Learned estimates of DFT results for known or invented materials (not first-principles results):

PdSn on 6H-SiC(000-1) | ML-r²SCAN with HSE06 band edges (remark: this method failed a lab check) | E_c − E_F at the interface: 1.21 eV
RuZn₃ on InP(001) | ML-r²SCAN with HSE06 band edges (remark: this method failed a lab check) | E_c − E_F at the interface: 0.28 eV
Nb₅Si₃ on Ge(110) | ML-r²SCAN with HSE06 band edges (remark: this method failed a lab check) | E_c − E_F at the interface: 0.51 eV
La₅Si₃ on 6H-SiC(0001̄) | ML-r²SCAN with HSE06 band edges (remark: this method failed a lab check) | E_c − E_F at the interface: 1.79 eV
ZrOs₂ on SiGe(001) | ML-r²SCAN with HSE06 band edges (remark: this method failed a lab check) | E_c − E_F at the interface: 0.51 eV
ErAu2 on GaP(001) | ML-r²SCAN with HSE06 band edges (remark: this method failed a lab check; 4f levels left out) | E_c − E_F at the interface: 0.86 eV
Tl on AlGaN₂(0001̄) | ML-r²SCAN with HSE06 band edges (remark: this method failed a lab check) | E_c − E_F at the interface: 3.11 eV
Ta₂AlC on AlN(0001) | ML-r²SCAN with HSE06 band edges (remark: this method failed a lab check) | E_c − E_F at the interface: 2.04 eV
Hf₅Sn₃ on F-terminated diamond(110) | ML-r²SCAN with HSE06 band edges (remark: this method failed a lab check) | E_c − E_F at the interface: 0.66 eV
ZrRu₂ on AlN(0001̄) | ML-r²SCAN with HSE06 band edges (remark: this method failed a lab check) | E_c − E_F at the interface: 1.41 eV
TaPt₂ on Si(001) | ML-r²SCAN with HSE06 band edges (remark: this method failed a lab check) | E_c − E_F at the interface: 0.63 eV
ScNi2Ga on Ge(001) | ML-r²SCAN with HSE06 band edges (remark: this method failed a lab check) | E_c − E_F at the interface: 0.29 eV
VN on Ge(111) | ML-r²SCAN with HSE06 band edges (remark: this method failed a lab check) | E_c − E_F at the interface: 0.72 eV
Os on α-Ga2O3(11-20) | ML-r²SCAN with HSE06 band edges (remark: this method failed a lab check) | E_c − E_F at the interface: 1.12 eV
Zr₂Si on InAlAs₂(110) | ML-r²SCAN with HSE06 band edges (remark: this method failed a lab check) | E_c − E_F at the interface: 0.43 eV
RhPb2 on ZnO(000-1) | ML-r²SCAN with HSE06 band edges (remark: this method failed a lab check) | E_c − E_F at the interface: 0.80 eV
TaPd₂ on AlGaAs₂(001) | ML-r²SCAN with HSE06 band edges (remark: this method failed a lab check) | E_c − E_F at the interface: 0.92 eV
TiCu₂Al on ZnO(0001̄) | ML-r²SCAN with HSE06 band edges (remark: this method failed a lab check) | E_c − E_F at the interface: 0.21 eV
WIr on GaAs(110) | ML-r²SCAN with HSE06 band edges (remark: this method failed a lab check) | E_c − E_F at the interface: 0.51 eV
VRh on GaP(110) | ML-r²SCAN with HSE06 band edges (remark: this method failed a lab check) | E_c − E_F at the interface: 1.20 eV
ScB₂ on 6H-SiC(0001̄) | ML-r²SCAN with HSE06 band edges (remark: this method failed a lab check) | E_c − E_F at the interface: 0.52 eV
Lu₅Si₃ on GaAs(001) | ML-r²SCAN with HSE06 band edges (remark: this method failed a lab check) | E_c − E_F at the interface: 0.29 eV
ZrRuSi on In₂AsP(001) | ML-r²SCAN with HSE06 band edges (remark: this method failed a lab check) | E_c − E_F at the interface: -0.05 eV
TiIr₃ on α-Ga₂O₃(0001) | ML-r²SCAN with HSE06 band edges (remark: this method failed a lab check) | E_c − E_F at the interface: 0.72 eV